Surrogate-model predictions

Q: What does estimated HSE give for substitutional nitrogen on the oxygen site adjacent to substitutional zinc on the germanium site in rutile germanium dioxide (P4$_{2}$/mnm)?
A: The association energy (positive if bound) for Fermi energy at the valence band edge is 2.94 eV.

Q: What does estimated HSE give for substitutional calcium on the gallium site adjacent to substitutional potassium on the gallium site in wurtzite gallium nitride?
A: The association energy (positive if bound) for (Ca$_\text{Ga}$-K$_\text{Ga}$)$^{+}$ from Ca$_\text{Ga}^{0}$ + K$_\text{Ga}^{+}$ is 0.97 eV.

Q: What does ML-HSE give for substitutional silver on the silicon site adjacent to substitutional iron on the silicon site in hafnon (hafnium silicate)?
A: The association energy (positive if bound) for neutral defects is 0.73 eV.

Q: What does estimated HSE give for substitutional gallium on the molybdenum site adjacent to a hydrogen interstitial defect in molybdenite (molybdenum disulfide) (P6$_{3}$/mmc)?
A: The association energy (positive if bound) for (Ga$_\text{Mo}$-H$_\text{i}$)$^{-}$ from Ga$_\text{Mo}^{2-}$ + H$_\text{i}^{+}$ is 1.37 eV.